- NaCa2BiCl8 (P1), (010) surface: ML-r²SCAN+rVV10 ionization energy 7.55 eV
- HfAs2O7 (F-43m), (1 1 0) face: ML-r²SCAN+U ionization energy 8.47 eV
- GeO2 (C2/m), (1 1 0) face: ML-r²SCAN+rVV10 ionization energy 8.28 eV
- Na4CaO3 (P2_1/c), (2 1 -1) face: ML-r²SCAN+rVV10 ionization energy 3.02 eV
- Zn2CdHgTe2S2 (P-1), (0 0 1) face: ML-r²SCAN+rVV10 ionization energy 5.60 eV
- Bi2PuI12 (R-3), (10-10) surface: ML-r²SCAN+rVV10 ionization energy 6.45 eV
- LiBSe2 (P-4m2), (102) surface: ML-r²SCAN+rVV10 ionization energy 5.24 eV
- Be5CN2 (R-3m), (01-15) face: ML-r2SCAN meta-GGA ionization energy 3.69 eV
- ZnGa2GeN4 (I-42m), (1 0 2) face: ML-r2SCAN meta-GGA ionization energy 5.61 eV
- Mg8Ga4TiO16 (P-1), (001) surface: ML-r²SCAN+rVV10 ionization energy 6.20 eV
- BaNiF4 (I4/mcm), (2 1 1) face: ML-r²SCAN+U+rVV10 ionization energy 6.38 eV
- RbTiO(PO4) (Pna21), (100) surface: ML-r2SCAN meta-GGA ionization energy 6.27 eV
- K2Mg3O4 (C2/c), (1 1 0) face: ML-r2SCAN meta-GGA ionization energy 3.09 eV
- MgTe2 (Pa-3), (1 0 0) face: ML-r²SCAN+rVV10 ionization energy 5.34 eV
- TiTeF8 (P2_12_12_1), (1 0 1) face: ML-r²SCAN+rVV10 ionization energy 9.40 eV
- Al2GaO3F3 (R-3m), (0001) face: ML-r2SCAN meta-GGA ionization energy 9.27 eV
- Cd4TeS3 (I-42m), (102) surface: ML-r²SCAN+rVV10 ionization energy 6.01 eV
- K2PrPS4 (P2/c), (1 0 0) face: ML-r²SCAN+rVV10 (remark: 4f levels left out) ionization energy 4.04 eV
- Bi2Ge2Se7 (P2_1/c), (1 0 -2) face: ML-r2SCAN meta-GGA ionization energy 5.71 eV
- AgAlF5 (C2/c), (1 1 1) face: ML-r2SCAN meta-GGA ionization energy 8.69 eV
- ZnSiN2 (Pca2_1), (0 0 1) face: ML-r2SCAN meta-GGA ionization energy 5.90 eV
- PbSe (P6_3/mmc), (10-10) face: ML-r²SCAN+rVV10 ionization energy 4.63 eV
- Ag4TiTe4 (I-42m), (1 1 0) face: ML-r2SCAN meta-GGA ionization energy 5.34 eV
- Sr2TiO4 (I4/mmm), (0 0 1) face: ML-r²SCAN+U ionization energy 4.15 eV
- Y2Si3TeO6 (P2_1/c), (1 1 -1) face: ML-r2SCAN meta-GGA ionization energy 4.69 eV
- AlSI (P2_1/m), (0 0 1) face: ML-r2SCAN meta-GGA ionization energy 6.05 eV
- GaFeO3 (P2/c), (0 1 0) face: ML-r2SCAN meta-GGA ionization energy 6.23 eV
- BaW3O10 (P21/c), (010) surface: ML-r2SCAN meta-GGA ionization energy 7.12 eV
- YSb7Te12 (C2/m), (0 0 1) face: ML-r²SCAN+rVV10 ionization energy 5.22 eV
- Mg3N2 (P-3m1), (0001) face: ML-r2SCAN meta-GGA ionization energy 3.33 eV
- C6H5OF (P21), (100) surface: ML-r2SCAN meta-GGA ionization energy 5.69 eV
- Al2GeSiSe2Te2 (C2), (1 0 0) face: ML-r2SCAN meta-GGA ionization energy 5.04 eV